{"compound": "amorphous As49Ta44Ti7 oxide", "method": "ML-DFT-HSE06", "remark": "a learned potential made the glass", "predicted bandgap with tail states [eV]": 4.47}
{"compound": "calcium cadmium oxide Ca2CdO3", "space_group": "P-3m1, trigonal", "method": "ML-r2SCAN+rVV10", "r2SCAN-BTE orientationally averaged lattice thermal conductivity at 300 K in the isotopically pure limit [W/m·K]": 9.1}
{"compound": "silver zinc indium telluride AgZnInTe3", "space_group": "I-42d, tetragonal", "method": "ML-DFT-r2SCAN", "high-frequency dielectric constant ε_∞ (r2SCAN)": 9.1}
{"compound": "Y3Te2S", "space_group": "P-3m1", "system": "(10-10) surface", "method": "ML-DFT-r2SCAN", "surface energy per unit area [J/m2]": 0.72}
{"compound": "Zr5Cr3Fe3Mo", "space_group": "P21/m", "method": "ML-DFT-r2SCAN", "formation enthalpy [eV per atom]": 0.02}
{"compound": "bilayer Hf3Se4Cl", "method": "ML-r2SCAN+rVV10", "remark": "this method failed a lab check", "work of separation [J/m2]": 0.320}
{"compound": "Ca2AgIn7", "space_group": "P-4m2", "system": "(103) surface", "method": "ML-DFT-r2SCAN", "surface energy per unit area [J/m2]": 0.57}
{"compound": "PtCo6MnTi2HfO22", "space_group": "P-1, triclinic", "method": "ML-DFT-HSE06", "predicted band gap [eV]": 1.74}
{"compound": "sodium titanium tantalum nitride NaTiTa2N4", "space_group": "P-3m1, trigonal", "system": "(0001) slab", "method": "ML-DFT-r2SCAN", "surface energy per unit area [J/m2]": 1.10}
{"compound": "MoS2 monolayer supported on NbSe2", "method": "ML-r2SCAN+rVV10", "unrelaxed work of separation W_sep [J/m2]": 0.30}
{"compound": "potassium europium copper hydride KEuCuH4", "space_group": "P21/m, monoclinic", "system": "(101) slab, from the bulk band edges", "method": "ML-DFT-HSE06", "ionization potential (IP) [eV]": 3.08}
{"compound": "Ti2Pd3Ag", "space_group": "P4/mmm", "method": "ML-DFT-r2SCAN", "predicted band gap [eV]": 0.00}
{"compound": "amorphous germanium-arsenic-tellurium-selenium (13 at.% Ge, 14 at.% As, 61 at.% Te and 12 at.% Se)", "method": "ML-DFT-HSE06", "remark": "a learned potential made the glass", "predicted band gap excluding tail states [eV]": 1.41}
{"compound": "GaSb/Al0.625Ga0.375As0.4375Sb0.5625 interface grown on InP(001)", "method": "ML-HSE06 + spin-orbit coupling", "remark": "this method failed a lab check", "conduction band offset ΔE_c (positive if lower in GaSb) [eV]": 0.13}
{"compound": "intermetallic YPt2Au3", "space_group": "Imm2, orthorhombic", "method": "ML-DFT-r2SCAN", "bare plasma frequency ω_pl [eV]": 3.66}
{"compound": "Mo(110) on Si3N4(0001) (α-silicon nitride structure)", "method": "ML-r2SCAN+rVV10", "remark": "this method failed a lab check", "work of separation [J/m2]": 3.06}
{"compound": "SmCu(CN2)2", "space_group": "Pbcn", "system": "O on N's site", "method": "ML-DFT-HSE06", "remark": "further charges may be stable; 4f levels left out", "transition level ε(+1/0) measured from the VBM [eV]": 2.33}
{"compound": "intermetallic CrAu5", "space_group": "Cmmm, orthorhombic", "system": "neutral vacant Au site, Au-rich limit", "method": "ML-DFT-r2SCAN", "E_f [eV]": 0.58}
{"compound": "Co2FeAl(100) (Fm-3m)/InGaN2(110) (Pmc21) [wurtzite (10-10)] stack", "method": "ML-r2SCAN+rVV10", "remark": "this method failed a lab check", "work of separation [J/m2]": 2.87}
{"compound": "molybdenum zinc antimonide Mo5ZnSb3", "space_group": "P63/mcm, hexagonal", "method": "ML-DFT-r2SCAN", "shear modulus μ [GPa]": 69}
{"compound": "intermetallic Sc5Ru4Ga", "space_group": "P4/mmm, tetragonal", "method": "ML-DFT-r2SCAN", "formation enthalpy [eV per atom]": -0.62}
{"compound": "AlNb2K6NO20", "space_group": "I-42m, tetragonal", "method": "ML-r2SCAN+rVV10", "average electron effective mass [m0]": 7.9}
{"compound": "NaSn2Sb2", "space_group": "R-3m", "system": "(01-12) surface", "method": "ML-r2SCAN+rVV10", "surface energy per unit area [J/m2]": 0.48}
{"compound": "amorphous Ta0.6Zn0.4O1.9/WS2 monolayer gate stack", "method": "ML-r2SCAN with hybrid band edges", "remark": "a learned potential made the glass; this method failed a lab check", "conduction-band offset ΔE_c (Ta0.6Zn0.4O1.9 relative to WS2) [eV]": 1.23}